Surrogate-model predictions

Calculations on As on Si's site next to interstitial K in hafnon (HfSiO4) with ML-estimated HSE06 yield an energy gain upon As_Si(-1) + K_i(-1) → As_Si–K_i(-2) of 1.62 eV.